Provenance: each value below was estimated by a machine-learned model emulating the named method, and none was calculated or measured. Some random noise has been added.

Evaluating the neutral binding energy (referenced to the two isolated neutral defects, positive if pairing is favoured) for a pair of adjacent defects in Sc2O3 comprising one Ge atom in place of a host Sc atom and the H_O substitutional defect with ML-HSE06 gives 2.49 eV.
For the neutral-pair binding energy (positive when the pair is more stable than its separate neutral parts) for one C atom in an interstitial position and the Fe_Ge substitutional defect in adjacent positions in the SiGe lattice, the ML-HSE06 value is about 2.1 eV.
Next is HfZrO4 with a vacancy on the Hf sublattice sitting right next to the W-on-Hf substitution, where ML-HSE06 puts the pair binding strength (energy by which the neutral pair lies below its separate neutral constituents) at 2.8 eV.
In the ML-r2SCAN+rVV10 description of ZrO2(101) (tetragonal zirconia structure) covered first with 0.86 ML of C and then with Pd(111) (remark: this method failed a lab check: a work of adhesion's change between two substrates), the relaxed work of separation (impurity left on the energetically preferred surface) is 0.62 J/m².
The interfacial segregation energy (energy at the preferred interface site, taking the semiconductor interior as zero) that ML-r2SCAN assigns to one Sb atom in place of a host Si atom at the plane of contact between Er (hcp) and Si(001) (remark: an idealized interface) is -1.8 eV.
ML-r2SCAN puts the interface segregation energy for interstitial O at the interface of Si(111) with an overlayer of MoAl5 (remark: an idealized interface) at about -1.9 eV.
For the relaxed separation work of the Pt(111)/A-type sesquioxide-type La2O3(0001) boundary decorated with 4.3 atoms/nm² of H (remark: this method failed a lab check: a work of adhesion's change between two substrates), ML-r2SCAN+rVV10 yields about 1.3 J/m².
Entry for the Te-on-Si substitution placed at the TiPt3-on-Si(110) interface (remark: an idealized interface): ML-r2SCAN dopant segregation energy = -2.6 eV.
